1. LaCuOS(001) [P4/nmm]/InAs(100) [F-43m] heterointerface: ML-r2SCAN+rVV10 with HSE06 band edges valence band lineup (LaCuOS measured from InAs) -0.21 eV
2. Pt2Te3 on α-Ga2O3(0001): ML-r2SCAN with HSE06 band edges (remark: this method failed a lab check) n-type SBH 2.41 eV
3. ordered Mg0.5Cd0.5Se in P-4m2, No. 115: ML-DFT-r2SCAN electronic dielectric constant 5.17
4. interface between a-Hf0.6Y0.4O1.8 and Ga2AsP: ML-r2SCAN with hybrid band edges (remark: a learned potential made the glass; this method failed a lab check) ΔE_c (Hf0.6Y0.4O1.8 minus Ga2AsP) 1.63 eV
5. interface between a-Hf0.8Mg0.2O1.8 and Ga2AsP: ML-r2SCAN with hybrid band edges (remark: a learned potential made the glass; this method failed a lab check) ΔE_c (Hf0.8Mg0.2O1.8 minus Ga2AsP) 1.76 eV
6. Sr3SiO(100) [Pnma]/Cu2CdSiSe4(110) [Pmn2_1] heterointerface: ML-r2SCAN+rVV10 with HSE06 band edges valence band lineup (Sr3SiO measured from Cu2CdSiSe4) 1.36 eV
7. amorphous Hf44Al42Sr14 oxynitride with 46% N: ML-r2SCAN+rVV10 (remark: a learned potential made the glass) formation energy -2.51 eV per atom
8. YH2(111) [Fm-3m] on a RuP2(010) [Pnnm] substrate: ML-r2SCAN+rVV10 with HSE06 band edges (remark: this method failed a lab check) n-type SBH -0.06 eV
9. CsRbZn2Sb2 in P-3m1: ML-r2SCAN+rVV10 (remark: without LO-TO splitting) top zone-centre optical mode 204 cm⁻¹
10. cesium cadmium phosphide (CsCdP) in P6_3/mmc, No. 194: ML-DFT-HSE06 predicted bandgap energy 0.94 eV
11. W(100) [Pm-3n]/NiB(111) [Cmcm] interface: ML-r2SCAN+rVV10 (remark: this method failed a lab check) ideal work of separation 4.87 J/m^2
12. ML SnS in contact with Cu(110): ML-r2SCAN+rVV10 rigid work of separation 1.42 J/m^2
13. Nb(110)/Ti-terminated Ti2SC(0001) (211 MAX structure): ML-r2SCAN+rVV10 (remark: this method failed a lab check) ideal work of separation 4.21 J/m^2
14. strontium manganese vanadium fluoride (SrMn3V2F18) in P2_1, No. 4: ML-r2SCAN+U+rVV10 hole effective mass m_h* 15.0 m_e
15. NbAsS5 in P-1, temperature: 300: ML-r2SCAN+rVV10 Tr(κ_L)/3 of the isotopically pure material at 300 K (BTE, r2SCAN functional) 2.76 W/m·K
16. SiGe (87.5% Ge)/Hg0.25Zn0.625Mg0.125S0.5Se0.5 heterojunction, pseudomorphic on Si0.25Ge0.75(001): ML-HSE06 + spin-orbit coupling (remark: this method failed a lab check) valence band lineup (Si0.125Ge0.875 measured from Hg0.25Zn0.625Mg0.125S0.5Se0.5) 1.41 eV
17. strontium silicon oxide glass (Sr0.58Si0.42O1.42): ML-DFT-r2SCAN (remark: a learned potential made the glass) predicted band gap (tail states included) 4.06 eV
18. tantalum ruthenium antimonide (Ta3Ru4Sb) in Pmmm, No. 47: ML-DFT-r2SCAN predicted bandgap energy 0.00 eV
19. Ni2B/BeTe(110) interface: ML-DFT-r2SCAN interface energy 1.53 J/m^2
20. ML SnSe in contact with Pd(100): ML-r2SCAN+rVV10 with HSE06 band edges (remark: this method failed a lab check) n-type SBH 0.62 eV
21. B-Fe-Si glass (42 at.% Fe and 5 at.% Si, balance B): ML-DFT-r2SCAN (remark: a learned potential made the glass) formation energy 0.01 eV per atom
22. β-(Al0.625Ga0.375)2O3/β-(Al0.75Ga0.25)2O3 heterojunction, pseudomorphic on β-Al0.5Ga1.5O3(−201): an ML model of a dielectric-dependent hybrid + spin-orbit coupling (remark: this method failed a lab check) conduction band lineup (β-Al1.5Ga0.5O3 measured from β-Al1.25Ga0.75O3) 0.18 eV
23. terbium indium arsenide (TbInAs2) in P3m1, No. 156: ML-DFT-HSE06 (remark: 4f levels left out) predicted bandgap energy 0.78 eV
24. Mn2SeI2 in R-3m, No. 166: ML-r2SCAN+rVV10 hole effective mass m_h* 0.81 m_e
25. BeP2N4 in I-42d, No. 122: ML-DFT-r2SCAN predicted bandgap energy 4.09 eV
26. rubidium hafnium manganese fluoride (RbHfMn4F13) in I4/mmm, No. 139: ML-DFT-HSE06 electronic dielectric constant 2.22
27. intermetallic Y3HfPd4(1 1 2) in P4/mmm, No. 123: ML-DFT-r2SCAN electron work function 3.34 eV
28. lanthanum gold antimonide (La5Au2Sb) in I4/mcm, No. 140, neutral Sb vacancy, Sb-rich: ML-DFT-r2SCAN energy of formation 3.99 eV
29. intermetallic LaRh2Al2 in I4/mmm, No. 139: ML-DFT-r2SCAN E_form -0.97 eV per atom
30. hafnium zinc copper oxide (Hf4Zn2Cu7O4) in Amm2, No. 38: ML-DFT-r2SCAN predicted bandgap energy 0.00 eV
31. intermetallic Hf5NiGa3(0001) in P6_3/mcm, No. 193: ML-DFT-r2SCAN electron work function 3.51 eV
32. HfO2(110) [Pca2_1]/ZnAs2(010) [P2_1/c] heterointerface: ML-r2SCAN+rVV10 with HSE06 band edges valence band lineup (HfO2 measured from ZnAs2) -3.67 eV